Estimates, from a fitted model

ML-estimated formation enthalpy [eV/atom]
strontium plutonium manganese oxide SrPuMnO₅ = -2.93
plutonium bromide PuBr₄ = -1.67
Zr1.7U1.3O6 = -3.73
U-Sn compound USn₄ = -0.28
Eu₂ZnPo₃ = -1.21
Th-Al-Hg-Tl compound Th₂Al₀.₉₈Hg₀.₀₂Tl₃.₉ = -0.29
Th-Hg compound Th₃Hg₂ = -0.32
plutonium bromide PuBr₃ = -2.03
NpAu2 = -0.51
thorium chromium telluride ThCr₂Te₁₀ = -0.48
UGeS₄ = -1.12
Cr₁₀Se₃₁U₆ = -0.95
Tb6UO12 = -3.81
plutonium arsenide PuAs₃ = -0.72
yttrium thorium oxide Y₄ThO₈ (C2/c, #15) = -3.98
Pu-Ga compound PuGa₂ = -0.58
U-Pt compound U₅Pt₃ = -0.58
plutonium telluride PuTe₃ = -0.94
neptunium oxide NpO (Fm3̄m, #225) = -2.76
Cl₉K₅Pu = -2.24
Pu-Os compound Pu₅Os₂ = -0.24
zirconium uranium chromium oxide Zr₂U₃Cr₇O₃₄ = -2.31
PaNO = -2.92
Rb₂PoF₆ = -2.61
scandium uranium sulfide Sc₆US₁₂ = -2.03
magnesium strontium uranium oxide MgSr₂UO₆ = -3.36
Pu5Ge3 = -0.70
U-Ni compound UNi = -0.20
ThGe₂O₆ = -2.71
niobium thorium sulfide NbThS₂ = -1.66
Th-Fe compound ThFe₁₃ = -0.02
Th-Mn compound Th₂Mn₁₇ = -0.07